## SrV5P8S2O32 (Cmm2)
ML-hybrid DFT (HSE06) results
estimated bandgap: 1.94 eV

## In0.5Al0.5As0.375P0.625/In0.0625Al0.9375As0.6875P0.3125 heterostructure grown on GaAs(110)
ML-HSE06 with spin–orbit coupling results
remark: this method failed a lab check
VBO (In0.5Al0.5As0.375P0.625 relative to In0.0625Al0.9375As0.6875P0.3125): 0.18 eV

## bilayer InSiSe3
ML-r2SCAN+rVV10 results
remark: this method failed a lab check
reversible work of separation per unit interface area: 0.251 J/m²

## a-Si85N15 (ρ = 2.424 g/cm³)
ML-DFT (r2SCAN) results
remark: a learned potential made the glass
static k value: 16.7

## RbYPtSe3 (P21/m), interchange of one Pt atom and one Y atom, charge: 0
ML-r2SCAN+rVV10 results
antisite pair formation energy (nearby sites): 2.58 eV

## Pd in the Ir matrix (T = 450 K)
ML-DFT (r2SCAN) results
free energy of solute segregation to grain boundaries: -0.35 eV

## BaSnF6(10-10)/tetragonal BaTiO3(100)
ML-r2SCAN+rVV10 results
remark: this method failed a lab check
work of separation (WoS): 0.90 J/m²

## C18H20PoN4O6 (P-1), (1-11) surface, from the bulk band edges
ML-r2SCAN+rVV10 results
E_vac − E_VBM: 5.56 eV

## CaLaAl2Si2 (P-3m1), (01-11) surface
ML-DFT (r2SCAN) results
vacuum work function: 3.66 eV

## ZnSe0.5Te0.5/Si0.625Ge0.375 on Si(001)
ML-HSE06 with spin–orbit coupling results
remark: this method failed a lab check
CBO (Si0.625Ge0.375 relative to ZnSe0.5Te0.5): -0.34 eV

## SrCuSb (P63/mmc), (10-14) surface
ML-r2SCAN+rVV10 results
vacuum work function: 3.29 eV

## Np4U2Al4Tl2O21 (P31m)
ML-r2SCAN+U results
K_0: 155 GPa